Estimated by a model fitted to DFT

cubic Nb3Sn(100)/tetragonal CrO2(101) junction by surrogate r2SCAN+rVV10 => work of separation W_sep 3.93 J/m2
orthorhombic Ru4Si3(001)/cubic PbTiO3(100) junction by surrogate r2SCAN+rVV10 (remark: this method failed a lab check: work of separation) => work of separation W_sep 1.76 J/m2
interface between Ta(110) and Li-terminated LiAlO2(101) by surrogate r2SCAN+rVV10 (remark: this method failed a lab check: a work of adhesion's change between two substrates) => work of separation W_sep 1.16 J/m2
Pnma Pt3Ge2(001) on I4/mmm NbGa3(101) by surrogate r2SCAN+rVV10 => work of separation W_sep 2.45 J/m2
cubic SrMg(100)/orthorhombic IrGe(001) junction by surrogate r2SCAN+rVV10 => work of separation W_sep 2.85 J/m2
tetragonal Mo2B(101)/tetragonal HgCdTe2(100) [zincblende (110)] junction by surrogate r2SCAN+rVV10 (remark: this method failed a lab check: work of separation) => work of separation W_sep 2.02 J/m2
P63/mmc CrSb(0001) on Fm-3m Cu(100) by surrogate r2SCAN+rVV10 => work of separation W_sep 2.13 J/m2
Fm-3m DyH2(110) on P4/nmm Ta2Se(001) by surrogate r2SCAN+rVV10 => work of separation W_sep 0.86 J/m2
hexagonal Sm(0001)/rhombohedral NiCl2(0001) junction by surrogate r2SCAN+rVV10 (remark: this method failed a lab check: work of separation) => work of separation W_sep 1 J/m2
Immm Nb3B4(001) on R-3c Ga2O3(01-12) by surrogate r2SCAN+rVV10 (remark: this method failed a lab check: work of separation) => work of separation W_sep 2.81 J/m2
tetragonal HfSiS(001)/orthorhombic ScAlO3(100) junction by surrogate r2SCAN+rVV10 (remark: this method failed a lab check: work of separation) => work of separation W_sep 0.38 J/m2
orthorhombic TiB(001)/tetragonal Ti5Si4(001) junction by surrogate r2SCAN+rVV10 => work of separation W_sep 4.72 J/m2
orthorhombic Ru4Si3(001)/tetragonal LaSF(101) junction by surrogate r2SCAN+rVV10 (remark: this method failed a lab check: work of separation) => work of separation W_sep 1.4 J/m2
orthorhombic Nb2B3(010)/orthorhombic NiGe(001) junction by surrogate r2SCAN+rVV10 => work of separation W_sep 3.55 J/m2
tetragonal Nb4O5(201)/orthorhombic ZrPtGe(001) junction by surrogate r2SCAN+rVV10 => work of separation W_sep 2.32 J/m2
orthorhombic ZrGe(010)/hexagonal SrIn2P2(0001) junction by surrogate r2SCAN+rVV10 (remark: this method failed a lab check: work of separation) => work of separation W_sep 1.94 J/m2
hexagonal ZrNi3(0001)/orthorhombic Al4CO4(110) junction by surrogate r2SCAN+rVV10 (remark: this method failed a lab check: work of separation) => work of separation W_sep 1.64 J/m2
tetragonal BaWO4(001)/cubic LiCl(100) junction by surrogate r2SCAN+rVV10 => work of separation W_sep 0.4 J/m2
P6/mmm BaAg5(10-10) on Fm-3m LiCl(100) by surrogate r2SCAN+rVV10 (remark: this method failed a lab check: work of separation) => work of separation W_sep 0.45 J/m2
Pnma ZrGe(001) on I41md NbAs(101) by surrogate r2SCAN+rVV10 => work of separation W_sep 2.21 J/m2
cubic HfRu(110)/cubic OsSi(110) junction by surrogate r2SCAN+rVV10 (remark: this method failed a lab check: work of separation) => work of separation W_sep 4.97 J/m2
orthorhombic PtSi(101)/orthorhombic HfGe2(021) junction by surrogate r2SCAN+rVV10 => work of separation W_sep 2.35 J/m2
cubic HoRh(111)/hexagonal Pm(0001) junction by surrogate r2SCAN+rVV10 => work of separation W_sep 2.93 J/m2
P213 PtAl(110) on I4/mcm Ta5Si3(110) by surrogate r2SCAN+rVV10 => work of separation W_sep 4.28 J/m2
orthorhombic BaBr2(100)/triclinic Ca2V2O7(100) junction by surrogate r2SCAN+rVV10 => work of separation W_sep 0.66 J/m2
hexagonal Zr(0001)/hexagonal Hf(10-11) junction by surrogate r2SCAN+rVV10 => work of separation W_sep 3.84 J/m2
cubic Li2Te(111)/rhombohedral Sr3P2O8(0001) junction by surrogate r2SCAN+rVV10 => work of separation W_sep 0.68 J/m2
interface between Fe(110) and SrVO3(110) by surrogate r2SCAN+rVV10 (remark: this method has passed no lab check, and failed one on pairs that react) => work of separation W_sep 1.81 J/m2
cubic LaSn3(110)/tetragonal NbGa3(112) junction by surrogate r2SCAN+rVV10 => work of separation W_sep 1.64 J/m2
Pm-3m MgAu(110) on Cmcm InI(010) by surrogate r2SCAN+rVV10 (remark: this method failed a lab check: work of separation) => work of separation W_sep 0.75 J/m2
monoclinic YNbO4(010)/orthorhombic Zn2PN3(100) junction by surrogate r2SCAN+rVV10 => work of separation W_sep 1.51 J/m2
cubic Pd(100)/orthorhombic IrSi(011) junction by surrogate r2SCAN+rVV10 => work of separation W_sep 3.72 J/m2